* half-Heusler YPtSb (110) grown on cubic RuS<sub>2</sub> (100): ML-r2SCAN+rVV10 interface dipole potential step ΔV -0.8 eV
* hexagonal LaBr<sub>3</sub> (10-11) grown on orthorhombic BaGeO<sub>3</sub> (001): ML-r2SCAN+rVV10 interface dipole potential step ΔV 1.6 eV
* CsCl-type SmRh (100) grown on β-TeO<sub>3</sub> (01-12): ML-r2SCAN+rVV10 interface dipole potential step ΔV -3.5 eV
* trigonal CaMg<sub>2</sub>As<sub>2</sub> (10-11) grown on cubic CdS (110): ML-r2SCAN+rVV10 interface dipole potential step ΔV -1.4 eV
* tetragonal FePd (101) grown on orthorhombic RuAs<sub>2</sub> (001): ML-r2SCAN+rVV10 interface dipole potential step ΔV 0.0 eV
* R3m NiS(11-20) on 4H SiC(10-10): ML-r2SCAN+rVV10 interface dipole potential step ΔV 0.9 eV
* hexagonal WN (10-12) grown on rhombohedral KTbS<sub>2</sub> (10-14): ML-r2SCAN+rVV10 interface dipole potential step ΔV 1.5 eV
* rhombohedral MgTiO<sub>3</sub> (01-12) grown on cubic SrZrO<sub>3</sub> (110): ML-r2SCAN+rVV10 interface dipole potential step ΔV 0.1 eV
* tetragonal PbF<sub>4</sub> (001) grown on cubic antiperovskite Ca<sub>3</sub>PN (110): ML-r2SCAN+rVV10 interface dipole potential step ΔV 4.4 eV
* P2/c ScNbO4(010) on R-3m CaCN2(01-12): ML-r2SCAN+rVV10 interface dipole potential step ΔV 0.8 eV
* cubic CaTe (100) grown on monoclinic InTaO<sub>4</sub> (110): ML-r2SCAN+rVV10 interface dipole potential step ΔV -0.2 eV
* delafossite CuCrO<sub>2</sub> (1-102) grown on monoclinic YNbO<sub>4</sub> (010): ML-r2SCAN+rVV10 interface dipole potential step ΔV 0.3 eV
* R-3m Bi2Te3(0001) on P-3m1 SrMg2N2(0001): ML-r2SCAN+rVV10 interface dipole potential step ΔV 0.9 eV
* Cmcm YSi(001) on P63mc CdS(10-10): ML-r2SCAN+rVV10 interface dipole potential step ΔV -1.4 eV
* orthorhombic TlI (010) grown on trigonal GaPO<sub>4</sub> (10-12): ML-r2SCAN+rVV10 interface dipole potential step ΔV -2.1 eV
* F-43m TiPtGe(110) on P63/mmc WS2(0001), fit 2: ML-r2SCAN+rVV10 interface dipole potential step ΔV -0.1 eV
* Ibam Ba2ZnAs2(110) on Imma Zn2SnO4(100) [spinel (110)], fit 2: ML-r2SCAN+rVV10 interface dipole potential step ΔV -2.3 eV
* orthorhombic PtO<sub>2</sub> (100) grown on orthorhombic YF<sub>3</sub> (010): ML-r2SCAN+rVV10 interface dipole potential step ΔV 0.8 eV
* Pm-3m Cu3Au(111) on Fm-3m ZrO2(111): ML-r2SCAN+rVV10 interface dipole potential step ΔV 0.7 eV
* cubic Hg<sub>3</sub>S<sub>2</sub>Cl<sub>2</sub> (100) grown on monoclinic AlNbO<sub>4</sub> (110): ML-r2SCAN+rVV10 interface dipole potential step ΔV 0.2 eV
* orthorhombic YAlO<sub>3</sub> (100) grown on rhombohedral NdAlO<sub>3</sub> (10-14), lattice match 3: ML-r2SCAN+rVV10 interface dipole potential step ΔV -0.2 eV
* P63mc AlN(10-10) on P63/mmc MoTe2(0001), fit 2: ML-r2SCAN+rVV10 interface dipole potential step ΔV 0.3 eV
* P63/mmc Lu(0001) on P63mc ZnO(0001)A, fit 2: ML-r2SCAN+rVV10 interface dipole potential step ΔV -0.8 eV
* monoclinic Y<sub>2</sub>GeO<sub>5</sub> (20-1) grown on monoclinic ZrO<sub>2</sub> (110): ML-r2SCAN+rVV10 interface dipole potential step ΔV 0.3 eV